# Estimates from a network trained on simulations

an ML model of a learned potential gives amorphous Si14Ge18Te68 a dens. of 4.86 g/cm3.

an ML model of a learned potential gives non-crystalline Al–Y–Si–Ti–O (16.1 at.% Al, 9 at.% Y, 7.5 at.% Si, 4.9 at.% Ti and 62.5 at.% O) a dens. of 3.52 g/cm3.

an ML model of a learned potential predicts that non-crystalline SiAsSeS (atomic ratio Si:As:Se:S = 20:25:13:42) has a dens. of 2.59 g/cm3.

an ML model of a learned potential predicts that non-crystalline SiAsSbTeSe (atomic ratio Si:As:Sb:Te:Se = 19:5:18:30:28) has a dens. of 4.46 g/cm3.